Surrogate-model predictions

- Pm-3m SrMg(100) on C2/m CuAl(11-2): ML-estimated r2SCAN+rVV10 work of interfacial separation 2.09 J m⁻²
- NaMgF3(010) (Pnma)/Sr2Ge(001) (Pnma) interface: ML-estimated r2SCAN+rVV10 work of interfacial separation 0.59 J m⁻²
- Co(100) (Fm-3m)/Bi2Ru2O7(111) (Fd-3m) interface: ML-estimated r2SCAN+rVV10 work of interfacial separation 2.49 J m⁻²
- Y5Ge3(10-10) (P63/mcm)/Tm(10-11) (P63/mmc) interface: ML-estimated r2SCAN+rVV10 work of interfacial separation 2.37 J m⁻²
- Fm-3m Au(111) on P63/mmc BaAgP(0001): ML-estimated r2SCAN+rVV10 (remark: this method failed a lab check: work of separation) work of interfacial separation 1.02 J m⁻²
- Ac(111) (Fm-3m)/TiSi(001) (Pnma) interface: ML-estimated r2SCAN+rVV10 work of interfacial separation 2.12 J m⁻²
- Ta2B(101) (I4/mcm)/Y2BiO2(101) (I4/mmm) interface: ML-estimated r2SCAN+rVV10 work of interfacial separation 2.24 J m⁻²
- Re(0001) (P63/mmc)/BaCO3(001) (Pnma) interface: ML-estimated r2SCAN+rVV10 (remark: this method failed a lab check: work of separation) work of interfacial separation 0.36 J m⁻²
- ZrSe3(001) (P21/m)/ScVO4(101) (I41/amd) interface: ML-estimated r2SCAN+rVV10 work of interfacial separation 0.37 J m⁻²
- TaSb2(20-1) (C2/m)/AlN(11-20) (P63mc) interface: ML-estimated r2SCAN+rVV10 (remark: this method failed a lab check: work of separation) work of interfacial separation 0.89 J m⁻²
- Al2O3(100) (C2/m)/CuSbS2(001) (Pnma) interface: ML-estimated r2SCAN+rVV10 work of interfacial separation 0.39 J m⁻²
- Nb2O5(100) (C2/c)/KTbS2(10-14) (R-3m) interface: ML-estimated r2SCAN+rVV10 work of interfacial separation 0.6 J m⁻²